Neural-network predictions for known or invented materials (not calculations):

ML-r²SCAN run on La2Fe5CoNi6Ir2 (space group F-43m) finished: shear modulus of elasticity = 54 GPa